Surrogate-model predictions for real and hypothetical materials (not simulated directly).

Task: estimate the ML-r2SCAN+U result for monoclinic Ba₂CeTaO₆ [C2/m].
Answer: bulk modulus 128 GPa